Estimates for ideal, clean interfaces

I4/mmm In(110) on I4/mcm Ni2B(101)
functional: estimated r²SCAN+rVV10
work of separation: 2.7 J m⁻²

YRh2 (110) [Fd-3m] with a MoO2 (100) [P42/mnm] overlayer
functional: estimated r²SCAN+rVV10
work of separation: 2.8 J m⁻²